Surrogate-model predictions

According to ML-estimated HSE06, one Cl atom in place of a host O atom as a nearest neighbour of one Hf atom in place of a host Ge atom in α-quartz GeO2 has a complex binding energy, Cl_O(+1) + Hf_Ge(+1) → Cl_O–Hf_Ge(+2) of 0.04 eV. According to estimated HSE06, a complex of vanadium at an interstitial site and germanium replacing silicon in alpha-quartz silicon(IV) oxide (remark: shallow levels aren't counted) has a transition level above valence band (+2/+1) of 2.84 eV. At the ML-predicted r2SCAN level, Te on interstitial sites with charge +2 in HfO2 (space group Pca21) (polar orthorhombic) shows an activation energy for migration of 1.52 eV. At the surrogate HSE06 level, Hf on Ga's site next to interstitial H in zinc-blende GaSb (space group F-43m) (remark: shallow levels aren't counted) shows an energy of the +2/0 transition below the conduction band bottom of 0.67 eV. At the ML-r2SCAN level, diffusing Zr interstitials carrying total charge 0 in BAs (space group F-43m) (zinc-blende) shows a migration barrier of 1.99 eV. At the ML-predicted HSE06 level, In on Mg's site next to Li on Mg's site in B1 MgO shows a complex binding energy for total charge 0 of 0.46 eV. At the ML-HSE06 level, a nearest-neighbor pair of a vacant zirconium site and a vacancy on the zirconium site in ZrSiO4 (space group I41/amd) shows a binding energy, neutral complex from neutral partners of 1.85 eV. According to ML-predicted HSE06, a complex of arsenic replacing an oxygen atom and scandium substituting for titanium in anatase TiO2 has a binding energy (positive if they attract) (Fermi level at the conduction band's bottom) of -0.16 eV. According to ML-HSE06, Hf occupying one In site paired with an interstitial C atom at nearest-neighbour distance in cubic In2O3 has a binding energy for E_F pinned at the host's own trapped hole's level of -1.45 eV. At the estimated HSE06 level, Ge on the Zr sublattice paired with an interstitial K atom at nearest-neighbour distance in monoclinic ZrO2 (space group P21/c) shows an energy lowering upon pairing, Ge_Zr(-2) + K_i(+1) → Ge_Zr–K_i(-1) of 0.87 eV. According to ML-HSE06, Al substituting for Hf paired with Ti substituting for Zr in Hf0.5Zr0.5O2 in hafnia's polar orthorhombic form, with Hf and Zr in alternate (001) planes has a binding energy (positive if they attract) (Al_Hf(0) + Ti_Zr(+1) → Al_Hf–Ti_Zr(+1)) of 0.37 eV. At the ML-estimated HSE06 level, the nearest-neighbour pair of the O interstitial and Nb at a site normally held by Si in zinc-blende SiGe (space group F-43m) (an ordered alloy) shows a fixed-charge binding energy (q = 0) of 0.4 eV. According to ML-HSE06, P in place of one Si atom next to the Si vacancy in 4H-SiC (remark: shallow levels aren't counted) has a 0/-1 level below the conduction band minimum of 1.29 eV. According to estimated HSE06, the As_O-Sn_Ga pair in beta-Ga2O3 (space group C2/m) has a Fermi-level-dependent binding energy at the host's own trapped hole's level of -1.74 eV. According to estimated r2SCAN, Se in interstitial configuration [+6] in Y2O3 (bixbyite) has a hopping barrier for long-range diffusion of 2.47 eV. At the surrogate r2SCAN level, Nb on the Ag site paired with a Ag vacancy in fcc Ag shows a migration enthalpy of 0.64 eV. At the ML-predicted HSE06 level, the N_C substitutional defect and the Si_C substitutional defect side by side in diamond (C) shows an equilibrium binding energy at mid-gap of 1.14 eV. At the ML-estimated HSE06 level, a complex of a Cr_i interstitial and a Mn_i interstitial in diamond cubic Si (space group Fd-3m) shows a binding energy for Cr_i(+1) + Mn_i(+1) → Cr_i–Mn_i(+2) of 0.35 eV. According to ML-predicted HSE06, N substituting for F beside a Ge_Ca substitution in CaF2 (space group Fm-3m) has a binding energy of the -2 complex of 1.77 eV. According to surrogate r2SCAN, the +1 state of F on interstitial sites in wurtzite ZnO has a rate-limiting migration barrier of 1.44 eV. According to estimated HSE06, substitutional Al on the N sublattice next to Si on the Al site in wurtzite AlN (space group P63mc) has a binding energy of the neutral pair of 3.21 eV. At the ML-estimated HSE06 level, Mo(i)^+1 in ZnSe (space group F-43m) (zinc-blende) shows a migration barrier of 0.93 eV. At the surrogate HSE06 level, a complex of the Ni interstitial and a single Be atom replacing In at nearest-neighbour separation in zinc-blende InP shows an association energy for Be_In(-1) + Ni_i(+1) → Be_In–Ni_i(0) of 0.64 eV. According to ML-estimated HSE06, a nearest-neighbor pair of a vacant Ga site and a Te atom occupying a N site in wurtzite GaN (remark: shallow levels aren't counted) has a transition level below conduction band (-1/-2) of 0.88 eV.